Neural-network predictions for known or invented materials:

At the ML-r2SCAN, quasi-harmonic to first order level, CuCa4N5 in I4/m shows an αV/3 at room temperature (r2SCAN) of 13.4 ppm/K. According to an ML model of a learned potential, amorphous Si24Ge12S64 has a specific mass of 1.90 g/cm3. According to ML-r2SCAN with hybrid band edges, amorphous B0.5Zr0.5O1.07N0.46 on GaN (remark: a learned potential made the glass; this method failed a lab check) has an electron injection barrier of 1.65 eV. At the ML-G0W0 with spin-orbit coupling level, BeCd2O3 in #36 shows a predicted energy band gap of 2.49 eV. According to ML-HSE06 with spin–orbit coupling, the InAs/CdSe heterojunction, coherently strained to (001)-oriented GaSb (remark: this method failed a lab check) has a valence band lineup (InAs measured from CdSe) of 0.78 eV. According to ML-r2SCAN meta-GGA, MgZn4Te3Rh12 in #8 has an E_form of -0.29 eV per atom. According to ML-r2SCAN meta-GGA, Cs3SiF7 in #127 has a shear elastic modulus of 11.4 GPa. At the ML-r2SCAN+rVV10 level, Ag3Rb4K2P3 in #145 shows a conduction-band effective mass of 0.41 m₀.